# Approximate values from a learned model for possibly hypothetical materials (not first-principles results)

ML-RPBE gives a (0001) slab of RbTi₈C₄Se₈ (space group P3m1) an Ead of Cl using RPBE of -0.07 eV.
ML-HSE06 with spin–orbit coupling gives the interface of ZnMgS (Zn content 18.75%) with AlAs grown on GaAs(001) (remark: this method failed a lab check) a CBM of AlAs relative to Zn₀.₁₈₇₅Mg₀.₈₁₂₅S of -0.12 eV.
ML-r²SCAN predicts that Ti₄MnIn₃ (space group P4/mmm) has a K0 of 98 GPa.
ML-r²SCAN gives Lu₂PtGe₆ (space group Cmce) a plasma frequency ωp of 3.25 eV.
ML-r2SCAN+rVV10 predicts that amorphous silicon-carbon-nitrogen (30 at.% Si, 49 at.% C and 21 at.% N, density 2.626 g/cm³) (remark: a learned potential made the glass) has a ΔE_form of -0.02 eV atom⁻¹.
ML-r2SCAN with HSE06 band edges predicts that a Se vacancy in BaB₂Se₄ (space group I4/m) (remark: further charges may be stable) has a transition level ε(0/-) measured from the VBM of 2.26 eV.
ML-r2SCAN+rVV10 gives Cs₂TaNbS₆ (space group Pmn2₁) an estimated bandgap energy of 1.07 eV.
ML-r2SCAN with HSE06 band edges gives ErAu2 on Si(110), with segregated Cl (remark: this method failed a lab check; 4f levels left out) an electron barrier height of 0.51 eV.
ML-r2SCAN+rVV10 with HSE06 band edges gives monoclinic Mg₃P₂O₈(011)/hexagonal PrBr₃(101̄0) (remark: 4f levels left out) a VBM of Mg₃P₂O₈ relative to PrBr₃ of -1.36 eV.
ML-r2SCAN with HSE06 band edges predicts that an O vacancy in C₁₁H₁₆O₈ (space group P2₁) (in the growth environment that most promotes this defect) (remark: further charges may be stable) has a formation energy ΔEf with the Fermi level at the center of the bandgap of 1.09 eV.
ML-r2SCAN+rVV10 predicts that the MnGeTe₃ bilayer (remark: this method failed a lab check) has a work of separation of 0.325 J/m^2.
ML-r²SCAN predicts that ZrIr4Ag3 (space group P4/mmm) has a modulus of rigidity of 77 GPa.
ML-r2SCAN+U predicts that Cu₆CrO₈ (space group Pm3̄) has an electron effective mass m* of 2.00 mₑ.
ML-r2SCAN+rVV10 with HSE06 band edges gives InSe(0001) (P6₃/mmc)/tetragonal Ag₂BaGeS₄(001) a VBM of InSe relative to Ag₂BaGeS₄ of -0.43 eV.
ML-r2SCAN, quasi-harmonic to first order gives MnNi₂ (space group Fd3̄m) an αV/3 at room temperature (r2SCAN) of 11.7 ppm/°C.
ML-GGA-PBEsol predicts that HoPtC₂ (space group Amm2) has a ρ(300 K) of 63 μΩ cm.
ML-r2SCAN+U predicts that NiMn₂SnO₆ (space group P1) has an electron effective mass m* of 1.46 mₑ.
ML-r²SCAN predicts that amorphous Ti₀.₆Al₀.₃₄Zr₀.₀₆ (remark: a learned potential made the glass) has a ΔE_form of -0.16 eV atom⁻¹.
ML-r²SCAN gives SrCaSc₂O₅ (space group P2₁/m) a low-frequency dielectric constant of 20.5.
ML-HSE predicts that Ba₁₅YHf₄Ti₁₂O₄₈ (space group Cm) has an estimated bandgap energy of 0.03 eV.
ML-r2SCAN+rVV10 predicts that Cs₃Gd₂I₆Br₃ (space group I4/mmm) has a formation energy of -1.86 eV atom⁻¹.
ML-r²SCAN gives a (0 0 1) slab of Cs₃RbTc₂O₈ (space group C2/m) a surface energy per unit area of 0.21 J/m^2.
ML-r2SCAN+rVV10 predicts that a monoclinic Zn₂V₂O₇(021)/trirutile MgSb₂O₆(100) stack (remark: this method failed a lab check) has a work of separation of 1.46 J/m^2.
ML-r2SCAN+rVV10 predicts that a dilute Cu solute in Hg (space group R-3m) has a ΔH_sol (elemental solute reference) of 0.81 eV.
ML-r2SCAN with HSE06 band edges predicts that Hf vacancy in Hf3SnO8 (space group I-42m) (in the growth that favours it most) (remark: further charges may be stable) has a formation energy ΔEf with the Fermi level at the center of the bandgap of 1.89 eV.
ML-r²SCAN gives ScAg in contact with ZnTe(001) a γ_int of -0.47 J/m^2.
ML-r2SCAN+U+rVV10 gives a (0 1 0) slab of Na₂Ni(SO₄)₂ (space group C2/c) an ionization potential of 6.89 eV.
ML-r²SCAN gives CoSi2 on GaSb(001) a γ_int of 1.43 J/m^2.
ML-r2SCAN with hybrid band edges gives Nb₀.₉Ge₀.₁O₂.₄₅ on a 4H-SiC substrate (remark: a learned potential made the glass; this method failed a lab check) a conduction band discontinuity (Nb₀.₉Ge₀.₁O₂.₄₅ minus 4H-SiC) of -0.10 eV.
ML-r²SCAN predicts that a (1 1 0) slab of La₂₇MgIr₁₇ (space group P1) has a surface energy per unit area of 0.79 J/m^2.
ML-r²SCAN gives Sc₂Pt₈B (space group Amm2) a modulus of rigidity of 64 GPa.
ML-r2SCAN+rVV10 predicts that Sr₂BiInTe₅ (space group Cmc2₁) has a hole effective mass of 0.62 mₑ.